Estimates from a network trained on simulations for possibly hypothetical materials

[ML-HSE] tetragonal Bi2Ba3O6 in I4/mmm: electronic contribution to the dielectric constant = 5.21
[ML-HSE] trigonal Ni2FeY2S6 in P-31c: electronic contribution to the dielectric constant = 8.0
[ML-r²SCAN+U and HSE06] Ba3Co2O6 in C2/c: electronic contribution to the dielectric constant = 4.38
[ML-HSE] NaYbP2O7 in P21/c: electronic contribution to the dielectric constant = 2.46
[ML-r²SCAN] tetragonal BeMn2Ge2O7 in P42/mnm: electronic contribution to the dielectric constant = 3.53
[ML-HSE06, on the structure from r²SCAN+rVV10] YNbO2(SeO3)2 in Aem2: high-frequency dielectric constant (HSE06) = 4.02
[ML-HSE06, on the structure from r²SCAN] Gd3BiS6 in Ia-3: high-frequency dielectric constant (HSE06) = 6.44
[ML-HSE] Sr21Ca3Si8O8 in P1: electronic contribution to the dielectric constant = 9.7
[ML-HSE] monoclinic Tl2CS3 in C2/c: electronic contribution to the dielectric constant = 6.66
[ML-HSE] BaAgScS3 in Cmcm: electronic contribution to the dielectric constant = 6.21
[ML-r²SCAN] Bi15V16AsO64 in I-4m2: electronic dielectric permittivity ε_el (r2SCAN meta-GGA) = 5.13
[ML-HSE] triclinic BeYSiBO6 in P-1: electronic contribution to the dielectric constant = 3.12
[ML-HSE] cubic BeCu8Ge2WS12 in F-43m: electronic contribution to the dielectric constant = 6.83
[ML-r²SCAN] LaMoN3 in R3c: electronic dielectric permittivity ε_el (r2SCAN meta-GGA) = 11.7
[ML-HSE] monoclinic Sn11PoTe2S8 in Pm: electronic contribution to the dielectric constant = 15.8
[ML-HSE] monoclinic Ag3F8 in P21/c: electronic contribution to the dielectric constant = 3.34
[ML-HSE] Pr10Te6O9 in P4: electronic contribution to the dielectric constant = 6.48
[ML-HSE] monoclinic InSb3Se6 in P21/m: electronic contribution to the dielectric constant = 11.2
[ML-HSE] monoclinic CuGaLi2Sr2O4 in Cm: electronic contribution to the dielectric constant = 3.90
[ML-HSE] tetragonal Zn2Na4Cs2O5 in P42/mnm: electronic contribution to the dielectric constant = 3.13
[ML-r²SCAN and r²SCAN+rVV10] BaSrCa2Sb2O in I4mm: electronic contribution to the dielectric constant = 7.59
[ML-r²SCAN and r²SCAN+rVV10] monoclinic CrCuBaS3 in P21/m: electronic contribution to the dielectric constant = 7.73
[ML-r²SCAN] rhombohedral Zr8SN10 in R-3m: electronic dielectric permittivity ε_el (r2SCAN meta-GGA) = 9.1
[ML-r²SCAN] orthorhombic IrIn2O6 in Pnnm: electronic dielectric permittivity ε_el (r2SCAN meta-GGA) = 7.92
[ML-r²SCAN+rVV10 and HSE06] triclinic C13H17NO2S in P-1: electronic contribution to the dielectric constant = 2.77
[ML-HSE] tetragonal AgGa3Fr2F16 in I4/mmm: electronic contribution to the dielectric constant = 2.47
[ML-r²SCAN+U+rVV10 and HSE06] AsTiO5 in Cm: electronic contribution to the dielectric constant = 3.61
[ML-r²SCAN] rhombohedral ZrHf2GeO8 in R-3: electronic contribution to the dielectric constant = 4.79
[ML-r²SCAN] Ca2H3I in P-3m1: electronic dielectric permittivity ε_el (r2SCAN meta-GGA) = 4.77
[ML-PBE0] monoclinic WCdBa2O6 in C2/m: electronic contribution to the dielectric constant = 4.16
[ML-r²SCAN and HSE06] SrCaF4 in P63/mmc: electronic contribution to the dielectric constant = 2.16
[ML-r²SCAN] triclinic AgSc2Ba2S4F4 in P-1: electronic dielectric permittivity ε_el (r2SCAN meta-GGA) = 5.94